Properties predicted by machine learning for known or invented materials (not calculations)

| Crystal | Space group | Functional | Remark | Result |
|---|---|---|---|---|
| amorphous Ir85Nb15 | - | ML-DFT-r2SCAN | a learned potential made the glass; the modulus is about 15% above a fully relaxed glass's | Young modulus 190 GPa |
| tetragonal ordered AlAs0.5P0.5 | I-42d | ML-DFT-r2SCAN | - | K0 84 GPa |